Wherever a method is named below, the value is a machine-learned estimate of what it would give, not a calculation or measurement. Some random noise has been added.

ML-predicted HSE06 trap binding energy (last interstitial only, all species neutral, positive if trapped) for silicon containing interstitial lithium attached to a cluster of two As substituted next to a vacancy: about 2.0 eV.
Going by ML-predicted HSE06, the interstitial trapping energy for silicon (Si) containing a single silver interstitial attached to the dopant-decorated vacancy C2V (remark: all defects neutral) should be about 4.5 eV.
Estimated Eb for neutral pair from neutral constituents (energy cost of separating the pair) for the (Fe(i) + B(i)) complex in zinc-blende Si0.5Ge0.5 (modeled as an ordered alloy) (ML-predicted HSE06): about 2.8 eV.
Density functional theory with ML-predicted HSE06 puts the association energy (isolated defects minus complex) for neutral defects for the P_Ge–Ti_i complex in Ge at 0.7 eV.
System: a single AlV defect in Si (elemental silicon) with lithium at an interstitial site attached; functional: ML-predicted HSE06; interstitial detachment energy (cost of moving the added interstitial far from the cluster, all species neutral): 1.6 eV.
The ML-predicted HSE06 number for the binding energy E_b (neutral defects, positive means attraction) of the Be–Cr complex (Be(Ge)–Cr(Ge)) in zinc-blende SiGe (long-range-ordered alloy) is 0.20 eV.
Question: For the complex formed by substitutional Na and substitutional Si in α-germanium, what is the binding energy (positive if they attract) (between neutral defects) in ML-predicted HSE06? Answer: 0.5 eV.
Note that the ML-predicted HSE06 capture energy (drop in energy on adding one neutral interstitial to the neutral cluster) for a vacant site bordered by four Ga in substitutional positions in diamond-cubic germanium with sodium at an interstitial site attached is 2.0 eV.
